{"formula": "bismuth vanadium oxide (Bi2V4O13)", "sg": "C2/c, No. 15", "case": "Sn incorporated on the Bi sublattice, in the growth environment that most promotes this defect", "xc": "ML-r2SCAN with HSE06 band edges", "remark": "further charges may be stable", "formation energy with Fermi level in mid gap [eV]": 1.17}
{"formula": "amorphous La48C36Bi16 oxide", "xc": "ML-r2SCAN+rVV10", "remark": "a learned potential made the glass", "density [g/cm³]": 6.01}